β-Ga₂O₃/β-AlIn₀.₂₅Ga₀.₇₅O₃ heterojunction (substrate: β-Al₀.₂₅Ga₁.₇₅O₃(2̄01)) by an ML model of a dielectric-dependent hybrid+SOC (remark: this method failed a lab check) → hole barrier from the first layer into the second 0.03 eV
β-Al1.5In0.5O3/β-Al0.5Ga1.5O3 on β-Ga2O3(010) by an ML model of a dielectric-dependent hybrid+SOC (remark: this method failed a lab check) → hole barrier from the first layer into the second -0.32 eV